Estimates, from a fitted model

Columns: ML-estimated band-gap energy [eV]; ML-estimated high-frequency relative permittivity; ML-estimated formation enthalpy [eV per atom]
MnS2O6 is 5.14 2.72 -1.63
Sr3Se3FO8 is 4.50 3.18 -2.22
RuOS is 1.48 10.9 -0.99
NaZn4P3 [R-3m] is 1.49 10.0 -0.40
SrAg2GeSe4 is 1.38 7.3 -0.77
ZnP2S6 is 2.68 4.84 -0.44
O6PdSr4 is 2.01 4.40 -2.50
TaNiO3 is 2.71 5.2 -2.35
CeK3As2S8 is 2.14 4.23 -1.08
LiMn2SbS6 is 1.22 8.1 -0.73
NbCl3 (niobium(III) chloride) is 1.20 6.0 -1.51
Mo2NaAs3O12 is 2.80 3.92 -1.70
ZnAg2Ge3Te8 is 0.68 12.3 -0.19
Al8Br2O11 is 6.94 2.95 -3.22
Al2Se2O7 is 5.40 3.18 -2.05
Ga4C3 is 1.57 9.2 0.16
Ge2TeS0.5O0.5 is 0.92 13.7 -0.40
Er4Si5Se3O13 is 4.25 3.62 -3.12
Tl2SiSe3 is 1.74 7.5 -0.49
GaAs0.11N0.89 is 2.39 5.8 -0.61
Gd4Si3S11.4Se0.6 is 2.90 6.2 -1.65
CdMn3Cs3BrCl10 is 4.58 2.98 -1.83
Cr1.72Fe7.28S8 is 0.62 12.0 -0.62
InCuSe1.11S0.89 is 1.17 7.6 -0.56
KBaYSe3 is 3.03 4.91 -2.11
Ba0.85Ca0.15Ag2GeS4 is 2.00 5.8 -0.91
Sr4I6S is 4.43 3.92 -2.04
Ag2Cd0.93Zn0.07SiSe4 is 2.02 6.5 -0.44
Rb0.84Ag0.16GaSe2 is 2.21 4.83 -1.02
Fe1.46Co0.54O3 is 1.80 6.7 -1.62
Cd0.17Zn0.83S is 3.28 5.1 -0.99
TiRbB3O7 is 3.60 3.06 -2.79